Rough figures, taken from calculations and perturbed at random.

With the approximate DFT-r2SCAN functional, the double acceptor level (−1/−2) above E<sub>v</sub> for the carbon-titanium pair (CSi–TiSi) in β-trisilicon tetranitride works out to 3.5 eV.
Within approximate PBE0, the double donor level (+2/+1) above E<sub>v</sub> for N on O's site next to Ti on Hf's site in HfSiO4 (I41/amd) comes to about 1.9 eV.
The entry for the fluorine-zinc pair (FO–ZnIn) in bixbyite diindium trioxide records the approximate DFT-r2SCAN donor level (+1/0) above E<sub>v</sub> as about -0.21 eV.
If approximate DFT-r2SCAN is used for the oxygen-oxygen pair (ON–ON) in β-trisilicon tetranitride (P6<sub>3</sub>/m, No. 176), the resulting transition level (+2/0) above E<sub>v</sub> is 3.07 eV.
Density functional theory with approximate PBE0 puts the transition level (+1/−1) above E<sub>v</sub> for Ge on Si's site next to interstitial Cu in α-quartz SiO2 (P3221) (remark: the host may rearrange around Ge_Si–Cu_i(-1)) at 5.1 eV.
The transition level (+4/+2) above E<sub>v</sub> for the oxygen-oxygen pair (O<sub>i</sub>–O<sub>i</sub>) in ordered Hf<sub>0.5</sub>Zr<sub>0.5</sub>O<sub>2</sub> (Pc, No. 7, modeled as an ordered alloy) (remark: the host may rearrange around O_i–O_i(+4); O_i–O_i(+4) may not be converged), according to approximate DFT-r2SCAN, is -0.12 eV.
Using approximate DFT-r2SCAN, we find that the donor level (+1/0) above E<sub>v</sub> for the magnesium-vacancy pair (MgZn–VZn) in wurtzite zinc monoxide (P6<sub>3</sub>mc, No. 186) is about -0.09 eV.
Approximate DFT-HSE06 double acceptor level (−1/−2) above E<sub>v</sub> for a vacancy of Si next to interstitial H in Si2N2O (Cmc21) (remark: the host may rearrange around v_Si–H_i(-1)): about 3.4 eV.
Here the transition level (−4/−5) above E<sub>v</sub> for the scandium-tantalum pair (ScHf–TaHf) in ordered Hf<sub>0.5</sub>Zr<sub>0.5</sub>O<sub>2</sub> (Pc, No. 7, modeled as an ordered alloy) (remark: some electrons of Sc_Hf–Ta_Hf(-4) may be the host's own; some electrons of Sc_Hf–Ta_Hf(-5) may be the host's own) is given by approximate DFT-HSE06 as 5.40 eV.
For the silicon-silicon pair (SiAs–SiAs) in zinc-blende gallium monoarsenide (F-43m, No. 216), we find the approximate DFT-HSE06 acceptor level (0/−1) above E<sub>v</sub> to be 0.22 eV.
For the boron-nitrogen pair (B<sub>Ga</sub>–N<sub>i</sub>) in wurtzite gallium mononitride (P6<sub>3</sub>mc, No. 186), we find the approximate DFT-r2SCAN double donor level (+2/+1) above E<sub>v</sub> to be about 0.20 eV.
